# Output of a DFT surrogate for known or invented materials (not simulated directly)

With ML-DFT-r2SCAN, we obtain for crystalline Ru3Ni/amorphous ZrO2 (remark: a learned potential made the glass) a unrelaxed work of separation of 1.63 J/m².
With ML-DFT-r2SCAN, we obtain for NiPt on amorphous HfO2 with 4.5 O/nm² between them (remark: a learned potential made the glass) a unrelaxed work of separation of 2.32 J/m².
Calculations on crystalline AlTa/amorphous ZrO2, with 2 interfacial O atoms per nm² with ML-DFT-r2SCAN (remark: a learned potential made the glass) yield a unrelaxed work of separation of 3.29 J/m².
Calculations on crystalline TaWN2 on amorphous HfO2 with 4.5 O/nm² between them with ML-DFT-r2SCAN (remark: a learned potential made the glass) yield a unrelaxed work of separation of 4.40 J/m².